# Machine-learning estimates for possibly hypothetical materials

ML-r²SCAN+rVV10 gives a (100) slab of Tl$_4$Zn$_3$F$_{10}$ (space group I4/mmm, No. 139) a surface energy of 0.46 J/m^2.
ML-r²SCAN+U gives NiAlW$_2$O$_8$ (space group P1, No. 1) an elastic shear modulus of 96 GPa.
ML-r2SCAN predicts that 1T-Li$_2$NiO$_2$ (at T = 300 K) has a lattice thermal conductivity without isotope scattering of 18.5 W/m·K.
ML-r²SCANh predicts that AlZrS4 (space group Cmmm) has a ΔH$_f$ of -1.30 eV atom⁻¹.
ML-r²SCAN+rVV10 gives Si$_{0.54}$Al$_{0.41}$Ge$_{0.05}$O$_{1.8}$ glass (remark: a learned potential made the glass) a mass density (ρ) of 2.58 g/cc.
ML-r2SCAN gives a (010) slab of ZrTaAl (space group Imma, No. 74) a surface energy of 2.17 J/m^2.
ML-HSE06 predicts that KBaSiO3(OH) (space group P21) has a static dielectric constant ε$_0$ of 10.0.
ML-r²SCAN+rVV10 with HSE06 band edges predicts that the anatase-type TiO$_2$ (101)–Al$_3$Sc (111) interface has a barrier height Φ$_{Bn}$ of 0.04 eV.
ML-r2SCAN gives Na2KCa2H7 (space group I4/mmm) an electron effective mass m* of 0.79 mₑ.
ML-r2SCAN gives Pd$_4$Zn (space group I4/m, No. 87) a plasma energy of 4.16 eV.
ML-r²SCAN+rVV10 gives amorphous Si51Ni36Al13 oxide (remark: a learned potential made the glass) a formation energy of -2.66 eV atom⁻¹.
ML-r²SCAN+rVV10 gives P6/mmm BaAg5(0001) on F-43m BN(111)B, fit 3 (remark: this method failed a lab check) a W$_{sep}$ of 1.65 J/m^2.
ML-r2SCAN predicts that Ti$_2$NbCu$_2$Zn$_2$ (space group C2/m, No. 12) has an orientation-averaged linear expansion coefficient α(300 K) of 11.3 10⁻⁶/K.
ML-r2SCAN gives Ca3BP3O12 (space group Ibca) (at 300 K) a lattice thermal conductivity without isotope scattering of 1.98 W/m·K.
ML-HSE06+SOC predicts that the AlAs–In$_x$Ga$_{1-x}$P (x = 0.375) heterointerface on GaP(001) (remark: this method failed a lab check) has a VBO (AlAs relative to In$_{0.375}$Ga$_{0.625}$P) of -0.04 eV.
an ML model of a dielectric-dependent hybrid+SOC gives PbTiO3/KTa0.5Nb0.5O3 on LaAl0.5Lu0.5O3(001) (remark: this method failed a lab check) a VBO (PbTiO$_3$ relative to KTa$_{0.5}$Nb$_{0.5}$O$_3$) of 1.09 eV.